Calculated results with some random noise added

[approximate HSE06] 4H-SiC, complex of a substitutional magnesium impurity at the silicon site and a substitutional gallium impurity at the silicon site (MgSi–GaSi): ε(−/0) − Ev = 0.54 eV
[approximate HSE06] m-HfO2, complex of a substitutional lanthanum impurity at the hafnium site and a substitutional aluminum impurity at the hafnium site (LaHf–AlHf) (remark: the host may rearrange around Al_Hf–La_Hf(+1); a lower state of Al_Hf–La_Hf(+1) may be missing; the host may rearrange around Al_Hf–La_Hf(0)): ε(0/+) − Ev = 0.03 eV
[approximate HSE06] GaN, complex of a substitutional oxygen impurity at the nitrogen site and a substitutional iron impurity at the gallium site (ON–FeGa): ε(0/+) − Ev = 1.75 eV
[approximate HSE06] monoclinic ordered Hf0.5Zr0.5O2 (Pc, no. 7), complex of a substitutional titanium impurity at the hafnium site and a substitutional nitrogen impurity at the oxygen site (TiHf–NO), ordered alloy phase: ε(3−/2−) − Ev = 5.1 eV